Calculated results with some random noise added

| compound | space group | case | method | result |
|---|---|---|---|---|
| TiO2 | - | Sn(Ti) diffusing via V(Ti) in charge state -4, rutile | approximate HSE06 | migration barrier (along [0 0 1]) 2.58 eV |
| GaP | F-43m | vacancy-mediated yttrium diffusion, zinc-blende, on Ga's site, paired with a vacancy of Ga, charge -3 | approximate HSE06 | migration energy (in all three dimensions) 2.59 eV |
| ZrSiO4 | I41/amd | interstitial Ca atom [+2], zircon-type | approximate r2SCAN | energy barrier for diffusion (excluding formation) (along [0 0 1]) 0.31 eV |
| zinc-blende BAs | - | interstitial Br atom in charge state +1 | approximate r2SCAN | kinetic barrier to long-range diffusion (in all three dimensions) 0.86 eV |
| ZnS | F-43m | interstitial Hf [+2], zinc-blende | approximate r2SCAN | activation energy for migration (in all three dimensions) 0.51 eV |
| α-quartz SiO2 | - | H(i) with charge +1 | approximate r2SCAN | activation energy for migration (along [0 0 1]) 0.03 eV |
| GaN | - | -3 state of the La_Ga–V_Ga complex, wurtzite | approximate HSE06 | migration enthalpy (within the (0 0 1) plane) 3.35 eV |
| Cu | - | substitutional Ge on the Cu sublattice diffusing with a Cu vacancy, fcc | approximate r2SCAN | hopping barrier for long-range diffusion (in all three dimensions) 0.43 eV |